Approximate values from a learned model (not first-principles results).

GaNiAu2 in No. 99; ML-DFT (r2SCAN); ρλ along the worst axis: 11.7 ×10⁻¹⁶ Ω m²
GaCu3Ge2Pt8Au in No. 25; ML-DFT (r2SCAN); ρλ along the worst axis: 25.4 ×10⁻¹⁶ Ω m²
Ba8CaSc3In9Pd3 in No. 5; ML-DFT (r2SCAN); ρλ along the worst axis: 83 ×10⁻¹⁶ Ω m²
TaNb4C4 in C2/m; ML-DFT (r2SCAN); ρλ along the worst axis: 19.6 ×10⁻¹⁶ Ω m²
MnSeMo2 in No. 123; ML-DFT (r2SCAN); ρλ along the worst axis: 36.4 ×10⁻¹⁶ Ω m²
Ca6Pd5Zn in No. 71; ML-DFT (r2SCAN); ρλ along the worst axis: 21.0 ×10⁻¹⁶ Ω m²
SrMgZnCu5Pt3 in No. 10; ML-DFT (r2SCAN); ρλ along the worst axis: 21.9 ×10⁻¹⁶ Ω m²
Ni15AuGe4 in No. 123; ML-DFT (r2SCAN); ρλ along the worst axis: 41.0 ×10⁻¹⁶ Ω m²
Rh3Cu in No. 129; ML-DFT (r2SCAN); ρλ along the worst axis: 8.6 ×10⁻¹⁶ Ω m²
Zr6Mn3Cr3N2 in No. 109; ML-DFT (r2SCAN); ρλ along the worst axis: 81 ×10⁻¹⁶ Ω m²
Lu4Y2O in No. 139; ML-DFT (r2SCAN); ρλ along the worst axis: 40.9 ×10⁻¹⁶ Ω m²
Cu2PdO3 in No. 28; ML-DFT (r2SCAN); ρλ along the worst axis: 170 ×10⁻¹⁶ Ω m²
Sr6RhCo2N in R3; ML-DFT (r2SCAN); ρλ along the worst axis: 117 ×10⁻¹⁶ Ω m²
Ta8Al4SiN3 in P-3m1; ML-DFT (r2SCAN); ρλ along the worst axis: 54 ×10⁻¹⁶ Ω m²
Au6GaSn2 in No. 12; ML-DFT (r2SCAN); ρλ along the worst axis: 17.7 ×10⁻¹⁶ Ω m²
NbMnRh2 in No. 123; ML-DFT (r2SCAN); ρλ along the worst axis: 14.3 ×10⁻¹⁶ Ω m²
La2Pt6AlRh in No. 166; ML-DFT (r2SCAN); ρλ along the worst axis: 35.5 ×10⁻¹⁶ Ω m²
CaRu in No. 62; ML-DFT (r2SCAN); ρλ along the worst axis: 81 ×10⁻¹⁶ Ω m²
TaIrSb in Pnma; ML-DFT (r2SCAN); ρλ along the worst axis: 35.3 ×10⁻¹⁶ Ω m²
CaEu2NbO6 in No. 14; ML-DFT (r2SCAN); ρλ along the worst axis: 195 ×10⁻¹⁶ Ω m²
Hf2Rh3Si in No. 194; ML-DFT (r2SCAN); ρλ along the worst axis: 23.6 ×10⁻¹⁶ Ω m²
YRuSn4 in No. 51; ML-DFT (r2SCAN); ρλ along the worst axis: 40.5 ×10⁻¹⁶ Ω m²
Sr2Mn2Cu15Ni3Sb4 in C2/m; ML-DFT (r2SCAN); ρλ along the worst axis: 59 ×10⁻¹⁶ Ω m²
Sr3BeGe3 in No. 12; ML-DFT (r2SCAN); ρλ along the worst axis: 229 ×10⁻¹⁶ Ω m²